Machine-learning estimates, not calculations

compound  functional  remark  result
cubic tantalum nitride (100) with a dititanium nitride (110) overlayer  ML-predicted r2SCAN+rVV10  -  work of separation per unit area 4 J/m^2
P21/m Pt6Si5(001) on P63/mmc Co(10-10)  ML-predicted r2SCAN+rVV10  -  work of separation per unit area 4.27 J/m^2
rhodium (001) on a monoclinic tungsten trioxide-type tungsten trioxide (010) substrate  ML-predicted r2SCAN+rVV10  this method failed a lab check: a work of adhesion's change between two substrates  interface separation energy 0.94 J/m^2
Cmcm CrB(111) on P63/mmc Mo2GaC(0001)  ML-predicted r2SCAN+rVV10  -  work of separation per unit area 5.73 J/m^2
FeCo (110) with a lanthanum antimonide (100) overlayer  ML-predicted r2SCAN+rVV10  -  work of separation per unit area 2.24 J/m^2
gallium phosphide (110) with a HfW2 (111) overlayer  ML-predicted r2SCAN+rVV10  this method failed a lab check: work of separation  work of separation per unit area 3.45 J/m^2
CaGeN2 (110) with a nickel monosilicide (001) overlayer  ML-predicted r2SCAN+rVV10  this method failed a lab check: work of separation  work of separation per unit area 2.44 J/m^2
bismuth oxytelluride (112) with a Hf3Al3C5 (0001) overlayer  ML-predicted r2SCAN+rVV10  this method failed a lab check: work of separation  work of separation per unit area 1.94 J/m^2
titanium trialuminide (001) with a Co2MnGa (111) overlayer  ML-predicted r2SCAN+rVV10  -  work of separation per unit area 4.57 J/m^2
palladium (110) with a copper disulfide (100) overlayer  ML-predicted r2SCAN+rVV10  -  work of separation per unit area 2.18 J/m^2
niobium diantimonide (20-1) with a gold (110) overlayer  ML-predicted r2SCAN+rVV10  -  work of separation per unit area 1.78 J/m^2
aluminum nitride (10-10) with an InSbS3 (001) overlayer  ML-predicted r2SCAN+rVV10  -  work of separation per unit area 0.99 J/m^2
indium disilicate (110) with an osmium (0001) overlayer  ML-predicted r2SCAN+rVV10  this method failed a lab check: work of separation  work of separation per unit area 1.79 J/m^2
RbHoS2 (0001) with an argon (111) overlayer  ML-predicted r2SCAN+rVV10  -  work of separation per unit area 0.07 J/m^2
PtAl (110) with a technetium (10-11) overlayer  ML-predicted r2SCAN+rVV10  -  work of separation per unit area 4.09 J/m^2
LaCuO2 (01-12) with a titanium (10-10) overlayer  ML-predicted r2SCAN+rVV10  this method failed a lab check: work of separation  work of separation per unit area 2.6 J/m^2
iridium (111) with a HfMo2 (100) overlayer  ML-predicted r2SCAN+rVV10  -  work of separation per unit area 5.53 J/m^2
thallium bromide (110) with a Pd3Sn (111) overlayer  ML-predicted r2SCAN+rVV10  this method failed a lab check: work of separation  work of separation per unit area 0.82 J/m^2
Pmmn RuB2(110) on I4/mmm ZrH2(112)  ML-predicted r2SCAN+rVV10  -  work of separation per unit area 2.87 J/m^2
bismuth selenide (0001) with a titanium diboride (10-12) overlayer  ML-predicted r2SCAN+rVV10  this method failed a lab check: work of separation  work of separation per unit area 1.89 J/m^2
nickel disilicide (111) with a titanium monosilicide (001) overlayer  ML-predicted r2SCAN+rVV10  -  work of separation per unit area 2.78 J/m^2
Pd3Sn (111) with a ThRh3 (100) overlayer  ML-predicted r2SCAN+rVV10  -  work of separation per unit area 3.38 J/m^2
Zr5Te4 (100) with a niobium gallium carbide (0001) overlayer  ML-predicted r2SCAN+rVV10  -  work of separation per unit area 1.96 J/m^2
zirconium trisulfide (001) with a HgCdO2 (11-1) overlayer  ML-predicted r2SCAN+rVV10  -  work of separation per unit area 0.38 J/m^2